# Values estimated by a neural network for known or invented materials (not calculations)

Q: What does ML-r2SCAN give for an isolated Mo impurity in Sn [#227]?
A: The impurity solution energy relative to its pure element is 3.20 eV.

Task: estimate the ML-r2SCAN result for an isolated Ni impurity in W.
Answer: impurity solution energy relative to its pure element 1.28 eV